Ta4WMo3 (Pmmm) / ML-DFT (r2SCAN) / volume-normalised absorption cross-section of a small spherical particle in water over 700–1350 nm: 4.43 μm²/μm³
SrLaIn intermetallic (Pnma, #62) / ML-DFT (r2SCAN) / volume-normalised absorption cross-section of a small spherical particle in water over 700–1350 nm: 4.69 μm²/μm³
lanthanum gold silicide (La3Au4Si2) (C2/m, #12) / ML-DFT (r2SCAN) / volume-normalised absorption cross-section of a small spherical particle in water over 700–1350 nm: 5.28 μm²/μm³
ScFe6Co4NiB (Cmmm) / ML-DFT (r2SCAN) / volume-normalised absorption cross-section of a small spherical particle in water over 700–1350 nm: 4.50 μm²/μm³